Task: estimate the ML-r2SCAN result for PTeS3 (No. 14).
Answer: electronic band gap at the r2SCAN level without SOC 1.06 eV